| Compound | Method | Remark | Work of adhesion Wad (at most 2γ_metal) [J m⁻²] |
|---|---|---|---|
| Cr(110) coating on Y2O3(110) (bixbyite structure) | ML-r2SCAN+rVV10 | this method failed a lab check | 1.62 |